Estimates, from a fitted model

Columns: ML-estimated heat of formation [eV per atom]; ML-estimated Young's modulus [GPa]; ML-estimated melting point [K]; ML-estimated Debye temperature [K]
O5Mn4 -2.02, 133, 1800, 480
BaAlTiO4F -3.51, 149, 1800, 462
IO -0.22, 25.1, 460, 148
K(CuS)2 [I4/mmm] -0.68, 48.7, 1100, 260
K5Ga3F14 -3.08, 43.9, 1000, 303
Tl2CrS4 -0.48, 25.2, 820, 155
Rb2ErCsCl6 -2.46, 21.7, 1100, 162
ScHgBr4 -1.46, 20.8, 710, 123